At the ML-r2SCAN level, Ba9TiGa2Ni9 (P1) shows a highest plasma frequency of 1.84 eV.